ML estimates for known or invented materials (not simulated directly):

formula	symmetry	case	theory	isotopically pure lattice thermal conductivity [W/(m K)]
SrSO4	Cmcm	at 300 K	ML-r²SCAN	3.12